Predictions of a model fitted to DFT for known or invented materials.

ML-r2SCAN+U+rVV10 predicts that monoclinic RbTlMnBr$_{4}$ (No. 11) has a m$_{e}$* (DOS) of 1.4 m_e.